# Predictions of a model fitted to DFT for known or invented materials (not simulated directly)

| crystal | method | remark | Schottky barrier height for electrons [eV] |
|---|---|---|---|
| thallium/c-BN(110) metal-semiconductor junction | ML-r2SCAN with HSE06 band edges | this method failed a lab check | 1.77 |
| Ta2AlC/SiGe(110) metal-semiconductor junction | ML-r2SCAN with HSE06 band edges | this method failed a lab check | 0.46 |